Estimated by a model fitted to DFT

ML-predicted r2SCAN+rVV10 gives P6222 NbGe2(10-10) on C2/m MgV2O6(001) (remark: this method failed a lab check: work of separation) an ideal work of separation of 1.36 J/m2. ML-predicted r2SCAN+rVV10 gives Cr(110) deposited on Mo2C(101) an ideal work of separation of 4.14 J/m2. ML-predicted r2SCAN+rVV10 gives I4/mcm Ta2Ni(211) on I-43m Pd16S7(110) an ideal work of separation of 4.3 J/m2. ML-predicted r2SCAN+rVV10 gives CuInSe2(110) deposited on ThCl4(101) an ideal work of separation of 0.35 J/m2. ML-predicted r2SCAN+rVV10 gives Mo2N(100) covered by Y(0001) (remark: this method has passed no lab check, and failed one on pairs that react) an ideal work of separation of 2.91 J/m2. ML-predicted r2SCAN+rVV10 gives Ti(10-10) deposited on InSbS3(001) (remark: this method failed a lab check: work of separation) an ideal work of separation of 3.58 J/m2. ML-predicted r2SCAN+rVV10 gives Fm-3m Co2MnSi(111) on R-3m CuInO2(01-12) (remark: this method failed a lab check: work of separation) an ideal work of separation of 2.2 J/m2. ML-predicted r2SCAN+rVV10 gives ZrPtGe(001) deposited on MoSi2(001) an ideal work of separation of 3.27 J/m2. ML-predicted r2SCAN+rVV10 gives In(110) deposited on NbAs(103) an ideal work of separation of 1.37 J/m2. ML-predicted r2SCAN+rVV10 predicts that Ag(100) deposited on LuTaO4(010) (remark: this method failed a lab check: work of separation) has an ideal work of separation of 0.58 J/m2. ML-predicted r2SCAN+rVV10 gives Pnnm FeAs2(001) on P63/mmc MgMoN2(0001) an ideal work of separation of 1.81 J/m2. ML-predicted r2SCAN+rVV10 predicts that R3m GeTe(11-20) on Fm-3m Cs2ZrCl6(100) has an ideal work of separation of 0.16 J/m2. ML-predicted r2SCAN+rVV10 gives Hf2S(10-12) deposited on KBr(100) (remark: this method failed a lab check: work of separation) an ideal work of separation of 0.59 J/m2. ML-predicted r2SCAN+rVV10 gives Ti3Al(0001) deposited on Rb2Se(111) (remark: this method failed a lab check: work of separation) an ideal work of separation of 0.46 J/m2. ML-predicted r2SCAN+rVV10 gives Ru5Si3(010) deposited on Cs2S3(110) (remark: this method failed a lab check: work of separation) an ideal work of separation of 0.88 J/m2. ML-predicted r2SCAN+rVV10 gives NbAs(001) deposited on Hf2N2S(01-11) (remark: this method failed a lab check: work of separation) an ideal work of separation of 2.51 J/m2.